Estimates for ideal, clean interfaces

cubic MgAu(110) on top of cubic SrTe(100) by surrogate r2SCAN+rVV10 (remark: this method failed a lab check: work of separation) → work per unit area to separate the interface into two free surfaces 0.85 J/m^2
cubic InTe(110) on top of cubic GaN(110) by surrogate r2SCAN+rVV10 (remark: this method failed a lab check: work of separation) → work per unit area to separate the interface into two free surfaces 1.21 J/m^2